ML-r2SCAN shifted to the HSE06 gap predicts that In3MgF6 (space group #14) has a direct absorption onset at α = 10 μm⁻¹ of 2.75 eV.

ML-r2SCAN+U shifted to the HSE06 gap predicts that Ba2SrCo3SiF17 (space group #139) has a direct absorption onset at α = 10 μm⁻¹ of 5.83 eV.

ML-r2SCAN shifted to the HSE06 gap predicts that Rb3CsOsO4 (space group #1) has a direct absorption onset at α = 10 μm⁻¹ of 3.78 eV.

ML-r2SCAN shifted to the HSE06 gap predicts that K2Na4Pb3Au6O18 (space group Pnma) has a direct absorption onset at α = 10 μm⁻¹ of 3.36 eV.